{"compound": "wurtzite-stannite Cu2HgSiSe4(010) covered by face-centered cubic Al(111)", "method": "ML-r2SCAN+rVV10 with HSE06 band edges", "remark": "this method failed a lab check", "φBn [eV]": 0.00}
{"compound": "Mo in Ni at 750 K", "method": "ML-r2SCAN", "Gibbs energy of GB segregation [eV]": -0.28}
{"compound": "tin", "space_group": "Fd-3m", "system": "dilute Si solute", "method": "ML-r2SCAN", "heat of solution with respect to the pure elemental solute [eV]": 0.75}
{"compound": "BaSrAuAs", "space_group": "F-43m", "system": "(110) surface plane, from the bulk band edges", "method": "ML-HSE06", "E_vac − E_VBM [eV]": 3.26}